Surrogate-model predictions

The In_Si substitutional defect next to a single In atom replacing Hf in hafnon, HfSiO4 was studied in ML-estimated HSE06 (remark: shallow levels aren't counted), where its -1/-2 ionization level above the VBM equals 1.34 eV.